Provenance: each value below was estimated by a machine-learned model emulating the named method, and none was calculated or measured. Some random noise has been added.

The ML-estimated HSE06 result for the pair binding energy (neutral pair from neutral constituents, positive means attraction) of the platinum–bismuth complex (Ptᵢ–Bi_Si) in diamond cubic silicon (Fd3̄m) is 0.46 eV.
Turning to the gold-molybdenum pair (Au_i–Mo_Ge) in α-Ge, the ML-estimated HSE06 binding energy (positive if bound) for neutral pair from neutral constituents amounts to 1.4 eV.
Here the binding energy (positive if they attract) (between neutral defects) for an interstitial tantalum atom complexed with an interstitial zinc atom in diamond cubic Si is given by ML-estimated HSE06 as 0.9 eV.
With ML-estimated r2SCAN, the segregation energy for the Sn_Si substitutional defect in the interfacial region of W/Si(110) (remark: an idealized interface) is -0.52 eV.
With exchange and correlation described by ML-estimated HSE06, the incremental binding energy (separate cluster and interstitial minus the combined complex, all neutral) for O at an interstitial site added to a dopant-vacancy complex of composition C2V in Si-I is 2.7 eV.
The value we adopt for the ML-estimated HSE06 E_bind (isolated defects minus complex) for neutral pair from neutral constituents of Ta on La's site next to W on La's site in hexagonal La2O3 (P-3m1) is -0.55 eV.
